Estimates for ideal, clean interfaces

[ML-r²SCAN+rVV10] bcc potassium(100) grown on cubic strontium telluride (100) (remark: this method failed a lab check: work of separation): W_sep = 0.25 J/m^2